These calculated values have been blurred a little, so none is exact.

The upper bound to the energy barrier for migration in three dimensions for vanadium migration by the interstitial mechanism in Al2O3 (C2/m, θ-phase, charge +3, unpaired electrons: 2), according to approximate DFT-r2SCAN, is about 2.10 eV.
In the case of As migration by the interstitial mechanism in InGaZnO4 (P2/m, ordered crystalline, charge +3), the upper bound to the energy barrier for migration in three dimensions from approximate DFT-r2SCAN is about 2.86 eV.
For the upper bound to the energy barrier for migration in three dimensions for Be hopping between interstitial positions in zircon-type hafnium silicate (q=+2), the approximate DFT-r2SCAN value is 2.96 eV.
Next is Ge hopping between interstitial positions in gallium nitride (q=+4) (remark: In r2SCAN a form with the displaced host atom further from the guest, or the host further rearranged, lies up to 0.5 eV below the lowest compact form), where approximate DFT-r2SCAN puts the upper bound to the energy barrier for migration in three dimensions at about 2.3 eV.
[approximate DFT-r2SCAN] The upper bound to the energy barrier for migration in three dimensions for W migration by the vacancy mechanism in HfO2 (Pca21, polar orthorhombic, on Hf's site, paired with a vacancy of Hf, charge -2) is about 4.0 eV.
For a system consisting of Pt hopping between interstitial positions in orthorhombic yttrium fluoride (q=0), the approximate DFT-r2SCAN upper bound to the energy barrier for migration in three dimensions is about 1.41 eV.
The upper limit of the migration energy within the (0 1 0) plane for Li migration by the interstitial mechanism in HfZrO4 (Pc, ordered ferroelectric, charge +1), according to approximate DFT-r2SCAN, is 1.37 eV.
At the approximate DFT-r2SCAN level, the upper bound to the energy barrier for migration in three dimensions for Fe hopping between interstitial positions in zinc oxide (q=+2, unpaired electrons: 4) is about 0.80 eV.
Going by approximate DFT-r2SCAN, the upper limit of the migration energy within the (0 1 0) plane for As hopping between interstitial positions in ordered ferroelectric HZO (q=+5) should be 2.99 eV.
The approximate DFT-r2SCAN value of the upper bound to the energy barrier for migration in three dimensions for Ta migration by the interstitial mechanism in Al2O3 (C2/m, θ-phase, charge +2, unpaired electrons: 1) is 2.26 eV.
For reference, the approximate DFT-r2SCAN upper bound to the energy barrier for migration in three dimensions for migration of the Zr_Hf–V_Hf pair in monoclinic hafnium oxide (q=-4) is about 3.5 eV.
Based on approximate DFT-r2SCAN, the upper bound to the energy barrier for migration in three dimensions for O migration by the vacancy mechanism in TaN (P-6m2, WC-type, on N's site, paired with a vacancy of N) is estimated at 6.3 eV.
Estimated upper bound to the energy barrier for migration in three dimensions for S migration by the vacancy mechanism in SiC (P63mc, 4H, on Si's site, paired with a vacancy of Si, charge -2) (approximate DFT-r2SCAN): 5.6 eV.
